triclinic NaLiNiSnCl8 (space group P-1) by ML-r2SCAN+rVV10 → hole mass 5 m_e
trigonal potassium lead gallium fluoride (KPbGaF6) (space group P312) by ML-r²SCAN → predicted band gap 5.5 eV